We used a machine-learned model to estimate what the named method would give for every value below; these are not calculations or measurements. Some random noise has been added.

Checked the estimated r2SCAN solute segregation energy (energy with the dopant at its preferred interface site less that with it in the semiconductor) for one Mg atom in place of a host Si atom at an interface site in the GdSi2/Si (001) stack (remark: an idealized interface) and got -2.4 eV.
[estimated HSE06] The binding energy (positive if they attract) (between neutral defects) for a defect pair of substitutional beryllium and substitutional niobium in Si-I is 2.0 eV.
Density functional theory with estimated r2SCAN puts the segregation energy (negative when the best interface site is more stable than a site inside the semiconductor) for the AuSn/Si (110) interface with an interstitial Mn atom (remark: an idealized interface) at about -1.38 eV.
Our estimated r2SCAN estimate of the relaxed work of separation (cost per unit area of detaching the film, with the impurity on the more favourable face) for Sr-terminated SrZrO3 (101) (orthorhombic perovskite structure) covered first with Ti impurities at 4.5e14 cm⁻² and then with RuAl (110) (remark: not checked against measurements) is about 1.8 J/m2.
